Output of a DFT surrogate (not calculations)

Crystal; Functional; ρ_mass [g cm⁻³]
amorphous Ge33Si12As11Se44; an ML model of a learned potential; 4.2
amorphous Ga5Ge26Sb24S45; an ML model of a learned potential; 4.2
amorphous (SiO2)0.765(La2O3)0.235; an ML model of a learned potential; 3.9
amorphous Ge16As8Te63Se13; an ML model of a learned potential; 5.2
amorphous (SiO2)0.651(La2O3)0.183(TiO2)0.166; an ML model of a learned potential; 3.8
amorphous Ge15Si21S64; an ML model of a learned potential; 2.0
amorphous Si94Al6 oxynitride with 35% N; an ML model of a learned potential; 2.6
amorphous Si12Se88; an ML model of a learned potential; 3.7
amorphous Ge47Sb10Te23S20; an ML model of a learned potential; 4.8
amorphous Ge54Si7Te39; an ML model of a learned potential; 5.0
amorphous (SiO2)0.795(Ta2O5)0.136(TiO2)0.068; an ML model of a learned potential; 3.4
amorphous As87Sc13 oxynitride with 14% N; an ML model of a learned potential; 3.9
amorphous As36Se64; an ML model of a learned potential; 4.2
amorphous Ge73Ti15Sc12 oxynitride with 9% N; an ML model of a learned potential; 3.7
amorphous Si96Ta4 oxide; an ML model of a learned potential; 2.4
amorphous Ge2Si43As19Sb9S27; an ML model of a learned potential; 3.3